orthorhombic rubidium radium arsenide RbRaAs (Pnma, orthorhombic), As interstitial; ML-HSE (remark: further charges may be stable); transition level ε(0/1-) measured from the VBM 0.71 eV
trigonal aluminum indium oxide Al₄In₂O₉ (P-3c1, trigonal), substitutional Zr impurity at the In site; ML-r²SCAN with HSE06 band edges (remark: further charges may be stable); transition level ε(0/1-) measured from the VBM 5.15 eV
orthorhombic gallium indium telluride GaInTe₃ (Cmc2₁, orthorhombic), substitutional F impurity at the Te site; ML-r²SCAN+rVV10 with HSE06 band edges (remark: further charges may be stable); transition level ε(0/1-) measured from the VBM 0.73 eV
tetragonal BeCu₂GeSe₄ (I-42m, tetragonal), Cu on the Ge site; ML-HSE (remark: further charges may be stable); transition level ε(0/1-) measured from the VBM 0.23 eV
tetragonal magnesium mercury cadmium telluride MgHg₂CdTe₄ (I-42m, tetragonal), substitutional Li impurity at the Mg site; ML-r²SCAN+rVV10 with HSE06 band edges (remark: further charges may be stable); transition level ε(0/1-) measured from the VBM 0.01 eV
triclinic Bi₂S₆O₂₁ (P-1, triclinic), substitutional Sn impurity at the Bi site; ML-HSE (remark: further charges may be stable); transition level ε(0/1-) measured from the VBM 2.50 eV
BrF (I41/amd), O on F's site; ML-DD-RSH-CAM (remark: further charges may be stable); transition level ε(0/1-) measured from the VBM 3.01 eV
monoclinic strontium metaborate (SrB₂O₄) (C2, monoclinic), O interstitial; ML-r²SCAN with HSE06 band edges (remark: further charges may be stable); transition level ε(0/1-) measured from the VBM 2.51 eV
triclinic strontium scandium rhodium sulfide SrScRhS₄ (P-1, triclinic), S on the Rh site; ML-HSE (remark: further charges may be stable); transition level ε(0/1-) measured from the VBM 0.98 eV
Sr3LaScN4 (P21/c), interstitial N; ML-HSE (remark: further charges may be stable); transition level ε(0/1-) measured from the VBM 1.39 eV
trigonal praseodymium oxysulfide (Pr₂O₂S) (P-3m1, trigonal), Pr vacancy defect; ML-r²SCAN with HSE06 band edges (remark: further charges may be stable; 4f levels left out); transition level ε(0/1-) measured from the VBM 0.89 eV
cubic silver niobium oxide Ag₃NbO₄ (I-43m, cubic), substitutional W impurity at the Nb site; ML-r²SCAN with HSE06 band edges (remark: further charges may be stable); transition level ε(0/1-) measured from the VBM 2.24 eV
BeGa2SiSb4 (I-42m), Si vacancy; ML-r²SCAN with HSE06 band edges (remark: further charges may be stable); transition level ε(0/1-) measured from the VBM 0.39 eV
orthorhombic barium aluminum sulfide BaAl₄S₇ (Pmn2₁, orthorhombic), substitutional Fr impurity at the Ba site; ML-r²SCAN with HSE06 band edges (remark: further charges may be stable); transition level ε(0/1-) measured from the VBM 0.98 eV
monoclinic RbBSe₃ (P2₁/c, monoclinic), H interstitial; ML-r²SCAN+rVV10 with HSE06 band edges (remark: further charges may be stable); transition level ε(0/1-) measured from the VBM 0.86 eV
trigonal sodium indium gallium oxide Na₂InGaO₄ (P-3m1, trigonal), substitutional Mg impurity at the Ga site; ML-r²SCAN with HSE06 band edges (remark: further charges may be stable); transition level ε(0/1-) measured from the VBM 1.18 eV
AgIn2AsS2 (I-4m2), N on S's site; ML-HSE (remark: further charges may be stable); transition level ε(0/1-) measured from the VBM 0.51 eV
orthorhombic strontium scandium zirconium nitride SrScZrN₃ (Imm2, orthorhombic), N on the Sr site; ML-r²SCAN with HSE06 band edges (remark: further charges may be stable); transition level ε(0/1-) measured from the VBM 0.74 eV
rhombohedral rubidium platinum sulfide RbPt₂S₃ (R-3m, rhombohedral), substitutional As impurity at the S site; ML-r²SCAN with HSE06 band edges (remark: further charges may be stable); transition level ε(0/1-) measured from the VBM 1.10 eV
hexagonal terbium rubidium tin sulfide Tb₃RbSnS₇ (P6₃, hexagonal), Rb on the Tb site; ML-HSE (remark: further charges may be stable; 4f levels left out); transition level ε(0/1-) measured from the VBM 0.77 eV
tetragonal cadmium beryllium telluride CdBeTe₂ (I-42d, tetragonal), substitutional P impurity at the Te site; ML-HSE (remark: further charges may be stable); transition level ε(0/1-) measured from the VBM 0.24 eV
β-Al₂Ca₃N₄, substitutional C impurity at the N site; ML-r²SCAN with HSE06 band edges (remark: further charges may be stable); transition level ε(0/1-) measured from the VBM 1.51 eV
hexagonal strontium calcium phosphide SrCaP₂ (P-62m, hexagonal), substitutional Se impurity at the P site; ML-HSE (remark: further charges may be stable); transition level ε(0/1-) measured from the VBM 0.41 eV
tetragonal AlAgGeS₄ (I-4, tetragonal), Ge vacancy defect; ML-r²SCAN with HSE06 band edges (remark: further charges may be stable); transition level ε(0/1-) measured from the VBM 1.97 eV
trigonal silicon nitride (Si₃N₄) (P-3m1, trigonal), N vacancy defect; ML-DD-RSH-CAM (remark: further charges may be stable); transition level ε(0/1-) measured from the VBM 4.04 eV
tetragonal cesium silver oxide CsAgO (I4/mmm, tetragonal), substitutional Cl impurity at the O site; ML-r²SCAN+rVV10 with HSE06 band edges (remark: further charges may be stable); transition level ε(0/1-) measured from the VBM 2.15 eV
N2S3O (Cc), Si on N's site; ML-HSE (remark: further charges may be stable); transition level ε(0/1-) measured from the VBM 1.78 eV
monoclinic sodium thulium indium selenide Na₃Tm₂InSe₆ (C2/m, monoclinic), substitutional Sn impurity at the In site; ML-DD-RSH-CAM (remark: further charges may be stable; 4f levels left out); transition level ε(0/1-) measured from the VBM 1.68 eV
rhombohedral silver orthoborate (Ag₃BO₃) (R-3c, rhombohedral), substitutional Be impurity at the B site; ML-r²SCAN with HSE06 band edges (remark: further charges may be stable); transition level ε(0/1-) measured from the VBM 0.83 eV
rhombohedral boron subarsenide (B₆As) (R-3m, rhombohedral), substitutional Ge impurity at the As site; ML-HSE (remark: further charges may be stable); transition level ε(0/1-) measured from the VBM 0.72 eV
NASICON-type NaHf₂As₃O₁₂, substitutional Nb impurity at the Hf site; ML-HSE (remark: further charges may be stable); transition level ε(0/1-) measured from the VBM 4.39 eV
TiO2 (Pbca), Al on Ti's site; ML-HSE (remark: further charges may be stable); transition level ε(0/1-) measured from the VBM 0.69 eV